Fe9VZr3Hf10 [No. 127] / ML-DFT (r2SCAN) / plasma frequency 2.39 eV
MgTa2B6 [R-3m] / ML-DFT (r2SCAN) / r2SCAN plasma frequency 3.75 eV
Au3CuHf8 [No. 123] / ML-DFT (r2SCAN) / plasma frequency 3.47 eV
Al9Ga2Ag [No. 123] / ML-DFT (r2SCAN) / plasma frequency 9.51 eV
Pb7Fe14Al11O47 [No. 38] / ML-DFT (r2SCAN) / plasma frequency 0.79 eV
Al7Pt4Ho3 [No. 12] / ML-DFT (r2SCAN) / plasma frequency 3.59 eV
RuSc3 [No. 63] / ML-DFT (r2SCAN) / plasma frequency 2.27 eV
GaSc3O4 [No. 30] / ML-DFT (r2SCAN) / plasma frequency 3.26 eV